Machine-learning estimates, not calculations

* Cu(110)/NdPt2(110): ML-r2SCAN+rVV10 work of interfacial separation 3.22 J/m²
* Nb6C5(110)/Ba3P2O8(01-15): ML-r2SCAN+rVV10 (remark: this method failed a lab check: work of separation) work of interfacial separation 1.55 J/m²
* ScRh3(100)/Ta2C(10-10): ML-r2SCAN+rVV10 work of interfacial separation 6.28 J/m²
* TiSi2(001) [Fddd]/TiTc(100): ML-r2SCAN+rVV10 work of interfacial separation 5.16 J/m²
* P63/mmc Ta2GaC(0001) on P63/mmc Tc(0001): ML-r2SCAN+rVV10 work of interfacial separation 5.57 J/m²
* Ba(110)/Li3PO4(110) (lithiophosphate structure): ML-r2SCAN+rVV10 (remark: this method failed a lab check: a work of adhesion's change between two substrates) work of separation (WoS) 0.49 J/m²
* YB2(10-11)/Ta5Ge3(110): ML-r2SCAN+rVV10 work of interfacial separation 3.69 J/m²
* HfIr3(111)/KCuO2(110): ML-r2SCAN+rVV10 (remark: this method failed a lab check: work of separation) work of interfacial separation 1.72 J/m²